{"formula": "CaMn2Cu2Sn2Se2S6", "sg": "I-4", "xc": "ML-DFT (r2SCAN)", "largest longitudinal g [mV m/N]": 82}
{"formula": "Cd2Mg2CaLi5As5", "sg": "No. 115", "xc": "ML-DFT (r2SCAN)", "largest longitudinal g [mV m/N]": 13}